Machine-learning estimates, not calculations

compound; symmetry; system; theory; remark; result
zinc-blende GaP; F-43m, cubic; Te on the P site complexed with Al on the Ga site (TeP–AlGa); ML-estimated HSE; -; E_bind (energy cost of separating the pair) for Al_Ga× + Te_P• -> (Al_Ga–Te_P)• 0.01 eV
h-BN; P63/mmc; B on N's site next to P on B's site; ML-HSE; -; E_bind (energy cost of separating the pair) for B_N× + P_B× -> (B_N–P_B)× 4.17 eV
wurtzite GaN; P6_3mc, hexagonal; interstitial Cl atom complexed with Fe on the Ga site (Cl_i–Fe_Ga); ML-predicted HSE; -; E_bind (energy cost of separating the pair) for Fe_Ga× + Cl_i× -> (Fe_Ga–Cl_i)× 1.02 eV
Si-I; -; interstitial vanadium atom complexed with substitutional Al; surrogate HSE; shallow levels aren't counted; charge-state transition level (0/+) referenced to the VBM 0.88 eV